Values estimated by a neural network for materials that may not exist (not first-principles results):

ML-r²SCAN+rVV10 predicts that ML ZrSe₃ in contact with NbSe₂ has a rigid work of separation of 0.30 J/m^2. ML-r²SCAN+rVV10 gives monolayer InSe on Fe(100) a rigid work of separation of 3.26 J/m^2. ML-r²SCAN+rVV10 predicts that ML arsenene in contact with Pt(110) has a rigid work of separation of 2.74 J/m^2. ML-r²SCAN+rVV10 predicts that ML Bi₂Se₃ in contact with Ag(111) has a rigid work of separation of 0.78 J/m^2. ML-r²SCAN+rVV10 predicts that ML Sb₂Te₃ in contact with Pb(100) has a rigid work of separation of 0.40 J/m^2. ML-r²SCAN+rVV10 predicts that ML PtS₂ in contact with Cd(101̄0) has a rigid work of separation of 0.51 J/m^2. ML-r²SCAN+rVV10 predicts that ML SnSe in contact with AuIn₂(111) has a rigid work of separation of 0.64 J/m^2. ML-r²SCAN+rVV10 gives monolayer MoS2 on Mo(110) a rigid work of separation of 1.93 J/m^2. ML-r²SCAN+rVV10 predicts that ML arsenene in contact with HfTe₂ has a rigid work of separation of 0.22 J/m^2. ML-r²SCAN+rVV10 gives ML WSi₂N₄ in contact with PtTe a rigid work of separation of 0.30 J/m^2. ML-r²SCAN+rVV10 predicts that ML WSi₂N₄ in contact with TiS₂ has a rigid work of separation of 0.30 J/m^2. ML-r²SCAN+rVV10 predicts that ML HfSe₂ in contact with Ta₂Se has a rigid work of separation of 0.38 J/m^2. ML-r²SCAN+rVV10 gives ML PtSe₂ in contact with IrO₂(110) a rigid work of separation of 0.77 J/m^2. ML-r²SCAN+rVV10 predicts that ML GeSe in contact with TiS₂ has a rigid work of separation of 0.38 J/m^2. ML-r²SCAN+rVV10 gives ML PbI₂ in contact with ZrC(100) a rigid work of separation of 0.30 J/m^2. ML-r²SCAN+rVV10 predicts that ML phosphorene in contact with In(101) has a rigid work of separation of 0.51 J/m^2. ML-r²SCAN+rVV10 gives ML WSSe (Se side down) in contact with IrTe₂ a rigid work of separation of 0.31 J/m^2. ML-r²SCAN+rVV10 gives ML WSe₂ in contact with TiN(110) a rigid work of separation of 1.03 J/m^2. ML-r²SCAN+rVV10 gives ML Bi₂Se₃ in contact with TiTe₂ a rigid work of separation of 0.25 J/m^2. ML-r²SCAN+rVV10 predicts that ML SnO in contact with TaSe₂ has a rigid work of separation of 0.25 J/m^2. ML-r²SCAN+rVV10 predicts that ML MoSSe (S side down) in contact with Al(110) has a rigid work of separation of 0.75 J/m^2. ML-r²SCAN+rVV10 gives ML ZrS₂ in contact with NiSi₂(111) a rigid work of separation of 0.72 J/m^2. ML-r²SCAN+rVV10 predicts that monolayer WSi2N4 on ZrN(100) has a rigid work of separation of 0.61 J/m^2. ML-r²SCAN+rVV10 predicts that ML WSSe (Se side down) in contact with NiSi₂(110) has a rigid work of separation of 0.36 J/m^2. ML-r²SCAN+rVV10 predicts that ML Bi₂Te₃ in contact with Re(0001) has a rigid work of separation of 1.71 J/m^2. ML-r²SCAN+rVV10 gives monolayer GaTe on CuZn(110) a rigid work of separation of 0.44 J/m^2. ML-r²SCAN+rVV10 predicts that ML α-In₂Se₃ (octahedral In down) in contact with Mg(0001) has a rigid work of separation of 3.43 J/m^2. ML-r²SCAN+rVV10 predicts that monolayer PdSe2 on Al(110) has a rigid work of separation of 1.99 J/m^2. ML-r²SCAN+rVV10 gives ML SnO in contact with TiS₂ a rigid work of separation of 0.25 J/m^2. ML-r²SCAN+rVV10 predicts that ML BiOI in contact with Ag(111) has a rigid work of separation of 0.47 J/m^2. ML-r²SCAN+rVV10 predicts that ML GaS in contact with TaN(100) has a rigid work of separation of 2.09 J/m^2. ML-r²SCAN+rVV10 predicts that monolayer PdSe2 on Ru(11-20) has a rigid work of separation of 5.27 J/m^2.